Estimates for ideal, clean interfaces

compound & theory & remark & work of separation [J/m²] \\
\hline
hexagonal Cr₂AlC(0001) with a tetragonal YSi₂(001) overlayer & surrogate r²SCAN+rVV10 & - & 4.14 \\
Pa-3 CuS2(110) on R-3m B13C2(01-12) & surrogate r²SCAN+rVV10 & - & 2.67 \\
perovskite LaRhO₃(110) with a hexagonal Hf(0001) overlayer & surrogate r²SCAN+rVV10 & this method failed a lab check: work of separation & 5.5 \\
tetragonal PrOI(001) with a cubic SiC₂N₄(100) overlayer & surrogate r²SCAN+rVV10 & - & 0.32 \\
Pm-3m ScPt(111) on P63/mmc Ho(0001) & surrogate r²SCAN+rVV10 & - & 3.31 \\
orthorhombic SrCaGe(001) with a L12 NbRh₃(111) overlayer & surrogate r²SCAN+rVV10 & this method failed a lab check: work of separation & 2.37 \\
cubic GaN(111)A with an ε-GaSe(0001) overlayer & surrogate r²SCAN+rVV10 & - & 0.56 \\
rhombohedral YI₃(0001) with a trigonal HfS₂(0001) overlayer & surrogate r²SCAN+rVV10 & - & 0.2 \\